{"compound": "As2 Li3 Na3 S6 Te2", "space_group": "R-3m", "method": "ML-r²SCAN", "ZPVE [meV per atom]": 35}